Estimates from a network trained on simulations (not calculations).

| Crystal | Symmetry | Functional | Predicted band gap [eV] |
|---|---|---|---|
| orthorhombic La4SnSe2 | Cmcm | ML-DFT (r2SCAN) | 0.0 |
| triclinic C6H6FeN3O2S | P-1 | ML-r²SCAN+rVV10 | 1.7 |
| orthorhombic YAuGeS3 | Cmcm | ML-DFT (r2SCAN) | 0.9 |
| orthorhombic K6Ca12Ag4Au5 | Pba2 | ML-r²SCAN+rVV10 | 0.0 |
| orthorhombic LaGe7 | Immm | ML-DFT (r2SCAN) | 0.0 |
| monoclinic HfMg2Ag8Sn | C2/c | ML-DFT (r2SCAN) | 0.0 |
| orthorhombic K2NaVCo3O8 | Pna2_1 | ML-r²SCAN+U | 1.2 |
| orthorhombic Mn4(AsO4)3 | Ama2 | ML-r²SCAN+U | 0.7 |
| tetragonal HfRuRh2In2 | P4/nmm | ML-DFT (r2SCAN) | 0.0 |
| Sr2IrO4 | I41/acd | ML-r²SCAN+rVV10 | 0.0 |
| monoclinic V2S3 | P2_1/m | ML-r²SCAN+rVV10 | 0.2 |
| triclinic Cs2Cu3Au3S4 | P-1 | ML-r²SCAN+rVV10 | 1.5 |